At the ML-r2SCAN with HSE06 band edges level, interstitial H in RhVS3 [Pna21] (remark: further charges may be stable) shows a (0/+1) level relative to the valence band maximum of 0.9 eV.